Properties predicted by machine learning for possibly hypothetical materials:

## Ni3Ge in contact with CdZnTe2 (001)
ML-r²SCAN with HSE06 band edges results
remark: this method failed a lab check
Schottky barrier Φn: 0.75 eV

## tantalum cobalt arsenide (Ta2CoAs) [P2_1/m, no. 11]
ML-r²SCAN results
predicted energy band gap: 0.00 eV

## Cr3Ta in contact with a-SiO2
ML-r²SCAN results
remark: a learned potential made the glass
work per unit area to separate the interface without relaxation: 2.07 J/m^2

## magnesium gallium sulfide (MgGa2S4) [Fd-3m, no. 227]
ML-r²SCAN+rVV10 results
CBM effective mass: 0.36 mₑ